Estimates from a network trained on simulations for materials that may not exist (not calculations):

We ran ML-hybrid DFT (HSE06) on a (101)-oriented surface of Sr3La2O6 [I4/mmm] (from the bulk band edges) and found that its E_vac − E_VBM is 4.61 eV.
We ran ML-hybrid DFT (HSE06) on a (111)-oriented surface of CaW2O6 [C2/m] (from the bulk band edges) and found that its E_vac − E_VBM is 5.31 eV.
When the (100) surface of Ba2H16N4O18P2Hf2 [P-1] (from the bulk band edges) is calculated with ML-r²SCAN+rVV10, the E_vac − E_VBM is 6.62 eV.
When the (101) surface of Sm2O2Te [I4/mmm] (from the bulk band edges) is calculated with ML-hybrid DFT (HSE06) (remark: 4f levels left out), the E_vac − E_VBM is 3.59 eV.
When a (10-1)-oriented surface of Er3CsSiS7 [C2/m] (from the bulk band edges) is calculated with ML-DFT (r2SCAN) (remark: 4f levels left out), the E_vac − E_VBM is 5.52 eV.
We ran ML-hybrid DFT (HSE06) on the (110) surface of YNbO2(WO3)2 [Aem2] (from the bulk band edges) and found that its E_vac − E_VBM is 4.87 eV.
When a (001)-oriented surface of Ba2GeS4 [P2_1/c] (from the bulk band edges) is calculated with ML-r²SCAN+rVV10, the E_vac − E_VBM is 4.57 eV.
When a (010)-oriented surface of BiZn2O2(AsO4) [Cmc2_1] (from the bulk band edges) is calculated with ML-DFT (r2SCAN), the E_vac − E_VBM is 7.36 eV.